These calculated values have been blurred a little, so none is exact.

For Pd migration by the vacancy mechanism in Ni (Fm-3m, fcc, on Ni's site, paired with a vacancy of Ni), the activation energy of diffusion expected from approximate r2SCAN is 2.73 eV.
What does approximate r2SCAN give for the activation energy of diffusion of Sn migration by the vacancy mechanism in Nb (Im-3m, bcc, on Nb's site, paired with a vacancy of Nb)? 3.1 eV.
System: the Mg–vacancy pair moving on the Nb sublattice in bcc niobium (Im3̄m, No. 229); functional: approximate r2SCAN; activation energy of diffusion: 3.70 eV.
As for the Ge–vacancy pair moving on the Ir sublattice in fcc iridium (Fm3̄m, No. 225), the activation energy of diffusion with approximate r2SCAN comes out at about 3.59 eV.
For the activation energy of diffusion for the Cu–vacancy pair moving on the Nb sublattice in bcc niobium (Im3̄m, No. 229), the approximate r2SCAN value is 3.83 eV.
As for Pd migration by the vacancy mechanism in Pt (Fm-3m, fcc, on Pt's site, paired with a vacancy of Pt), the activation energy of diffusion with approximate r2SCAN comes out at 1.72 eV.
Checked the approximate r2SCAN activation energy of diffusion for the W–vacancy pair moving on the Rh sublattice in fcc rhodium metal (Fm3̄m, No. 225) and got about 4.17 eV.
Estimated activation energy of diffusion for the Al–vacancy pair moving on the Ti sublattice in hcp titanium (P6₃/mmc, No. 194) (approximate r2SCAN): 3.47 eV.
With exchange and correlation described by approximate r2SCAN, the activation energy of diffusion for the Mn–vacancy pair moving on the Au sublattice in fcc gold (Fm3̄m, No. 225) is 0.87 eV.
The table lists the approximate r2SCAN activation energy of diffusion for Mg migration by the vacancy mechanism in Cu (Fm-3m, fcc, on Cu's site, paired with a vacancy of Cu) as 1.92 eV.
For the Ti–vacancy pair moving on the Ni sublattice in fcc nickel (Fm3̄m, No. 225), we find the approximate r2SCAN activation energy of diffusion to be 2.7 eV.
The approximate r2SCAN value of the activation energy of diffusion for the Ta–vacancy pair moving on the Rh sublattice in fcc rhodium metal (Fm3̄m, No. 225) is about 3.4 eV.
Modelling the Mo–vacancy pair moving on the Ir sublattice in fcc iridium (Fm3̄m, No. 225) with approximate r2SCAN, one finds that the activation energy of diffusion is about 4.4 eV.
Question: For the Ag–vacancy pair moving on the Ni sublattice in fcc nickel (Fm3̄m, No. 225), what is the activation energy of diffusion in approximate r2SCAN? Answer: 2.12 eV.
